Estimates, from a fitted model

# ML-estimated linear thermal expansion coefficient [ppm/°C]; ML-estimated enthalpy of formation from the elements [eV/atom]; ML-estimated volume per atom [Å³]; ML-estimated thermal conductivity κ [W m⁻¹ K⁻¹]; ML-estimated melting point T_m [K]
Ga2V = 13.0, -0.21, 15.25, 5.4, 1289
Sn0.85Pb0.15 = 18.3, -0.02, 28.6, 27.7, 485
Zr₃Ge = 9.0, -0.62, 20.8, 9.5, 2024
W₇Yb₂ = 6.3, 0.08, 17.92, 24.2, 2573
TaZrLaO₆ = 6.8, -3.58, 13.58, 2.80, 2335
Na3Hg2Sb5O10 = 19.1, -1.39, 17.17, 1.41, 875
BiB = 5.5, 0.45, 20.4, 83, 1041
TiC0.83N0.17 = 8.5, -1.13, 10.38, 39.7, 3202
CoTe₂O₅ (Pbcn) = 13.9, -1.19, 14.65, 1.98, 1063
Br₉Co₂B₈Ru₁₈ = 13.4, -0.27, 15.46, 5.1, 1366
HgSe₀.₂S₀.₈ = 7.9, -0.23, 25.4, 0.70, 1021
Eu₂MgO₄ = 9.5, -3.29, 13.20, 5.2, 2152
Mn₃LuO₁₀N = 9.4, -1.95, 11.36, 2.55, 1305
Mg₀.₁₅Tl₀.₈₅ (P6₃/mmc) = 29.3, -0.02, 27.4, 34.0, 531
BiHf₂NaO₆ (Pm3̄m) = 7.3, -2.84, 13.30, 1.94, 1976
CeBa = 15.7, -0.01, 49.1, 10.9, 1036
TlNa₃F₆ = 29.8, -2.57, 13.86, 2.08, 985
Mg₃.₄₉Y₀.₀₁Sb₁.₆₈Bi₀.₃₂ = 21.7, -0.45, 26.1, 1.43, 1209
La₂C₂.₈₄₆Si₀.₁ (I4̄3d) = 10.0, -0.35, 17.39, 2.75, 1904
BaCo₀.₉₄Ni₀.₀₆O₃ (R3̄c) = 13.1, -2.04, 13.27, 1.94, 1518
Fe₃YNa₃OF₁₀ = 18.2, -2.93, 12.71, 1.58, 1132
AgTiAsO₅ = 7.8, -1.91, 12.70, 1.68, 1181
Mg₃.₄₉Y₀.₀₁Sb₁.₆P₀.₄ = 20.7, -0.53, 24.8, 1.54, 1287
SrScO₄B = 7.8, -3.43, 12.23, 4.12, 1923
CePt2 (I4/mmm) = 10.5, -1.05, 19.45, 10.1, 2105
W₂Ni₃K₃O₂F₁₇ = 20.1, -2.63, 13.79, 1.24, 979
Al₁.₉₄₇B₀.₀₃Fe₀.₀₂₈Si₀.₉₉₅O₅ = 6.5, -3.35, 10.14, 8.0, 1874
ZnTl₂GeS₄ = 13.2, -0.57, 24.2, 0.65, 974
Fe₄Nd₀.₈₅P₀.₁₅Sb₁₁.₈₅ = 13.2, -0.21, 22.2, 1.50, 1180
Zr₂CI = 10.8, -1.07, 19.05, 23.2, 2197
ZrF₂ = 11.7, -3.28, 13.06, 7.0, 1421
Nd₄LaCoO₁₇Se₄ = 12.6, -2.43, 14.56, 1.52, 1440